| crystal | space group | case | method | remark | result |
|---|---|---|---|---|---|
| Co₄GaSb | P6̄2m, No. 189 | - | ML-r2SCAN | - | predicted band gap 0.0 eV |
| C₈H₈O₄Zn | P1̄, No. 2 | - | ML-r2SCAN+rVV10 | - | predicted band gap 3.9 eV |
| Ir(110)–MoSSe monolayer (S side down) interface | - | - | ML-r2SCAN+rVV10 | - | unrelaxed work of separation 1.9 J/m² |
| TiNi3Mg2 | P4/mmm | - | ML-r2SCAN | - | predicted band gap 0.0 eV |
| MgBe₂As₂(101̄1) surface | P3̄m1, No. 164 | - | ML-r2SCAN+rVV10 | - | ionization energy 4.3 eV |
| La₂O₃(0001) (A-type sesquioxide structure)/Ca(111) interface | - | - | ML-r2SCAN+rVV10 | this method failed a lab check | work of separation 0.9 J/m² |
| Mg₃Se₂S | Cc, No. 9 | evaluated at temperature T = 300 K | ML-r2SCAN | - | isotopically pure lattice thermal conductivity 14 W/(m K) |
| amorphous N56P44 oxynitride with 25% N | - | - | ML-r2SCAN | a learned potential made the glass | static dielectric constant 7.2 |
| CoAl(110) on CoSi(001) (FeSi structure) | - | - | ML-r2SCAN+rVV10 | this method failed a lab check | work of separation 3.6 J/m² |
| LiGaS₂O₈ | P2/c, No. 13 | Tb atom occupying a Li lattice site | ML-DD-RSH-CAM | further charges may be stable; 4f levels left out | transition level above valence band (+1/0) 6.5 eV |
| interface of AlAsP (P content 68.75%) with Al₀.₁₈₇₅Ga₀.₈₁₂₅As₀.₈₁₂₅P₀.₁₈₇₅, (110) orientation, at the in-plane lattice constant of GaAs | - | - | ML-HSE06 + SOC | this method failed a lab check | electron barrier from the first layer into the second 0.3 eV |
| RuO₂(101) contact to NaRhO₂(101̄4), fit 3 | - | - | ML-r2SCAN+rVV10 with HSE06 band edges | this method failed a lab check | electron barrier 2.2 eV |
| Sr₃PtTe₄ | P2₁/m, No. 11 | - | ML-r2SCAN | - | formation energy -1.5 eV/atom |
| AlSnSbO6 | P42nm | - | ML-r2SCAN+U | - | hole mass 1.5 m_e |
| HfMo₂ReOsSi₂(106) surface | Amm2, No. 38 | - | ML-r2SCAN | - | surface energy 2.6 J/m2 |
| Hf₃Te₂(212) surface | P4/mnc, No. 128 | - | ML-optB86b-vdW | - | work function 3.9 eV |
| GaAlTe₃ | Cc, No. 9 | vacancy on the Al sublattice | ML-HSE06 | further charges may be stable | transition level above valence band (0/-1) 0.3 eV |
| Na₅Nd₄Si₄O₁₆F | I4̄, No. 82 | Zr atom occupying a Nd lattice site | ML-r2SCAN with HSE06 band edges | further charges may be stable; 4f levels left out | transition level above valence band (+1/0) 5.3 eV |
| Sc₃Pt₂Si₃ | Cmcm, No. 63 | - | ML-r2SCAN | - | plasma frequency 2.9 eV |
| C15H17NO2 | P21 | - | ML-r2SCAN | - | mean lattice thermal conductivity with one isotope of each element at 300 K by the Boltzmann equation in r2SCAN 1.4 W/(m K) |
| DyBi2O4F | P4/mmm | F vacancy | ML-DD-RSH-CAM | further charges may be stable; 4f levels left out | transition level above valence band (+1/0) 3.2 eV |
| Na₂PtTe(011) surface | Cmcm, No. 63 | - | ML-r2SCAN+rVV10 | - | work function 3.2 eV |
| K₄Y₆Hf₆PdO₂₈ | R3̄, No. 148 | - | ML-r2SCAN and PBEsol | - | electronic permittivity 5.4 |
| Mg₃Nb₄O₁₂F₂(710) surface | C2/c, No. 15 | - | ML-r2SCAN | - | surface energy 1.0 J/m2 |
| Ag₂GaBiS₄(121) surface | I4̄, No. 82 | - | ML-r2SCAN+rVV10 | - | surface energy 0.5 J/m2 |
| U₁₄In₇Sn₉Bi₆ | P2/m, No. 10 | - | ML-r2SCAN | - | bulk modulus 63 GPa |
| amorphous Ge–Se (55 at.% Ge and 45 at.% Se) | - | - | an ML model of a learned potential | - | density 4.7 g/cm³ |
| K₄P₂O₇(101̄0) surface | P6₃/mmc, No. 194 | - | an ML model of the study of adsorption in HSE06+D4 (starting from r2SCAN's structures) | - | adsorption energy of H by HSE06+D4 0.8 eV |
| amorphous ZrLaSiOx (Zr:La:Si = 70:17:13) | - | - | ML-r2SCAN | a learned potential made the glass | static dielectric constant 21 |
| amorphous Al–As–S (17 at.% Al, 20 at.% As and 63 at.% S) | - | - | an ML model of a learned potential | - | density 2.7 g/cm³ |
| BaNb₂As₄ | Cc, No. 9 | - | ML-r2SCAN | - | mean electron effective mass 1.0 m_e |
| amorphous Sn55Ga36In9 oxide | - | - | ML-r2SCAN+rVV10 | a learned potential made the glass | Young's modulus 129 GPa |